These calculated values have been blurred a little, so none is exact.

The approximate r²SCAN data give the impurity segregation energy (interface minus bulk GaN) for Ge in place of Al or Ga at the interface of Al0.25Ga0.75N on GaN(0001) (0.95×10¹⁴ per cm²) as about 0.1 eV.
The approximate HSE number for the E_mig for 3D diffusion of F migration by the interstitial mechanism in BAs (F-43m, zinc-blende, charge -1) is about 0.3 eV.
Approximate HSE predicts the metastable (1-/2-) level's depth below the conduction band minimum for the complex formed by silicon replacing lanthanum and fluorine replacing oxygen in hexagonal lanthana (P-3m1) to be about 0.77 eV.
The approximate HSE value of the complex binding energy (isolated defects minus complex) for neutral defects for the complex formed by cadmium replacing indium and carbon replacing phosphorus in zinc-blende indium(III) phosphide (remark: C_P–Cd_In can rearrange into a lower defect) is 0.09 eV.
Approximate r²SCAN+rVV10 with HSE06 band edges puts the valence band offset (film relative to the substrate) for tetragonal HgCdTe2(100) [zincblende (110)] grown on tetragonal SrTiN2(001) at -0.15 eV.
Checked the approximate HSE complex binding energy (isolated defects minus complex) for neutral defects for the complex formed by phosphorus replacing selenium and chlorine replacing selenium in 2H-tungsten diselenide and got 1.77 eV.
We consider the PtSSe/HfS2 vdW heterojunction, for which the approximate r²SCAN+rVV10 with HSE06 band edges conduction band offset (top layer relative to the bottom layer) is 0.81 eV.
We consider O in place of As at the interface of AlAs on GaAs(001) (1.56×10¹⁴ per cm²) (remark: a nearly equal site gives another shift), for which the approximate r²SCAN relative energy (As site in bulk-like GaAs vs. main interface site) is 1.0 eV.
The table lists the approximate r²SCAN upper limit of the migration energy for three-dimensional diffusion for Sn_i migration in wurtzite zinc(II) oxide (2+ charge state) as about 1.58 eV.
Going by approximate r²SCAN, the metastable (3-/4-) level relative to the valence band maximum for an oxygen–germanium divacancy in alpha-quartz germania (P3_121) (remark: the host may rearrange around v_Ge–v_O(-4); v_Ge–v_O(-4) may not be converged; v_Ge–v_O can rearrange into a lower defect) should be about 4.16 eV.
This section concerns Ga in place of Ge or Si at the interface of Si0.75Ge0.25 on Si(110) (0.6×10¹⁴ per cm²) (remark: the alloy is an ordered stand-in), whose impurity segregation energy (interface minus bulk Si0.75Ge0.25) in approximate r²SCAN is 0.1 eV.
The short answer is that the approximate HSE complex binding energy (isolated defects minus complex) for V_Al^0 + H_i^1+ → (V_Al-H_i)^1+ for the complex formed by interstitial hydrogen and an aluminum vacancy in α-aluminum oxide (R-3c) (remark: the host may rearrange around v_Al–H_i(+1); v_Al can rearrange into a lower defect) is about 1.5 eV.
In this work, the E_mig for 3D diffusion for S_i migration in rock-salt magnesia (neutral charge state) at the approximate HSE level is 1.62 eV.
The approximate HSE06 + SOC value of the valence band offset (first layer relative to the second layer) for the Al0.75Ga0.25As/AlAs interface (substrate: AlAs(001)) is about 0.06 eV.
Estimated impurity segregation energy (interface minus bulk Si0.5Ge0.5) for B replacing Ge or Si at the interface between Si0.5Ge0.5 and the Si(110) substrate (1.19 x 10^14 cm^-2) (remark: the alloy is an ordered stand-in) (approximate r²SCAN): about 0.1 eV.
According to approximate PBE0, the complex binding energy (isolated defects minus complex) for O_N^1- + Si_B^1+ → (O_N-Si_B)^0 for the complex formed by silicon replacing boron and oxygen replacing nitrogen in zinc-blende boron nitride equals about 2.24 eV.
[approximate HSE] The complex binding energy (isolated defects minus complex) for neutral defects for the complex formed by tellurium replacing arsenic and indium replacing gallium in zinc-blende gallium(III) arsenide (F-43m) is about 0.3 eV.
Here the impurity energy at the interface relative to the Si interior for an interstitial chlorine impurity at the film-substrate interface of Si0.75Ge0.25 on Si(001) (1.69 x 10^14 cm^-2) (remark: the alloy is an ordered stand-in) is given by approximate HSE as -0.1 eV.
